These calculated values have been blurred a little, so none is exact

Within approximate HSE06, a vacant O site adjacent to the Ag_Zn substitutional defect in zincite (ZnO) is found to have a +2/+1 charge-state transition energy above the VBM of 0.52 eV.